{"formula": "Ac2GaTe", "sg": "R-3m", "case": "neutral Ga vacancy, Ga-rich conditions", "xc": "ML-r2SCAN+rVV10", "ΔEf [eV]": 1.25}
{"formula": "Cr2O3", "sg": "C2/m", "case": "neutral O vacancy, O-rich conditions", "xc": "ML-r²SCAN", "ΔEf [eV]": 5.13}
{"formula": "Ca2Hf7O16", "sg": "R-3", "case": "neutral Ca vacancy, Ca-rich", "xc": "ML-r²SCAN", "ΔEf [eV]": 9.72}
{"formula": "Sr4Sb2O", "sg": "I4/mmm", "case": "neutral Sr vacancy, Sr-rich", "xc": "ML-r²SCAN", "ΔEf [eV]": 3.57}
{"formula": "tetragonal Tl2Ba2CuO6", "case": "neutral O vacancy, O-rich conditions", "xc": "ML-r²SCAN", "ΔEf [eV]": 1.24}
{"formula": "Ag2ZnSnSe3S", "sg": "Cm", "case": "neutral Zn vacancy, Zn-rich conditions", "xc": "ML-r2SCAN+rVV10", "ΔEf [eV]": 2.47}
{"formula": "CaZrO3", "sg": "R-3", "case": "neutral Zr vacancy, Zr-rich conditions", "xc": "ML-r²SCAN", "ΔEf [eV]": 15.90}
{"formula": "Zr4BN2", "sg": "Cmcm", "case": "neutral N vacancy, N-rich conditions", "xc": "ML-r²SCAN", "ΔEf [eV]": 4.18}
{"formula": "Ca2Cd2P2Te", "sg": "R-3m", "case": "neutral Te vacancy, Te-rich conditions", "xc": "ML-r²SCAN", "ΔEf [eV]": 3.65}
{"formula": "KCu3Sn2O6", "sg": "P-1", "case": "neutral O vacancy, O-rich conditions", "xc": "ML-r²SCAN", "ΔEf [eV]": 3.78}
{"formula": "Sc7Ta7SnC8", "sg": "P3m1", "case": "neutral Ta vacancy, Ta-rich conditions", "xc": "ML-r²SCAN", "ΔEf [eV]": 4.03}
{"formula": "RuTaO4", "sg": "I41md", "case": "neutral Ta vacancy, Ta-rich conditions", "xc": "ML-r²SCAN", "ΔEf [eV]": 8.90}